# ML estimates

## CrIn6Ru8 in R-3, No. 148
ML-DFT (r2SCAN) results
reflectance (633 nm): 58.4 %

## Al4BaPt2Sr in Amm2, No. 38
ML-DFT (r2SCAN) results
reflectance (633 nm): 54.0 %

## Al2Ru3Ta in P4/mmm, No. 123
ML-DFT (r2SCAN) results
reflectance (633 nm): 45.6 %

## Au2Ga2ScSr in P3m1, No. 156
ML-DFT (r2SCAN) results
reflectance (633 nm): 51.5 %

## CuMn3Ti4 in P4/mmm, No. 123
ML-DFT (r2SCAN) results
reflectance (633 nm): 51.2 %

## Ag2GaPtZn12 in C2/m, No. 12
ML-DFT (r2SCAN) results
reflectance (633 nm): 76.6 %

## Ga7Pt2Ti3Y18 in Cm, No. 8
ML-DFT (r2SCAN) results
reflectance (633 nm): 54.2 %

## Co3RhTe8 in C2/m, No. 12
ML-r²SCAN+rVV10 results
reflectance (633 nm): 52.3 %

## Ga2RuY2 in C2/m, No. 12
ML-DFT (r2SCAN) results
reflectance (633 nm): 52.5 %

## AsSi3Te3Y8 in R-3m, No. 166
ML-r²SCAN+rVV10 results
reflectance (633 nm): 38.7 %

## MoSi8 in I4/mmm, No. 139
ML-DFT (r2SCAN) results
reflectance (633 nm): 50.7 %

## Ca3Mg4 in Immm
ML-DFT (r2SCAN) results
reflectance (633 nm): 76.0 %

## Sc2InSiGe3Rh3 in C2/m
ML-DFT (r2SCAN) results
reflectance (633 nm): 50.6 %

## LaORhRu in P4/nmm, No. 129
ML-DFT (r2SCAN) results
reflectance (633 nm): 54.6 %

## AlBaMnSi2 in I-4m2, No. 119
ML-DFT (r2SCAN) results
reflectance (633 nm): 46.7 %

## Al23Ga3Ni15Pt in P4/mmm, No. 123
ML-DFT (r2SCAN) results
reflectance (633 nm): 47.5 %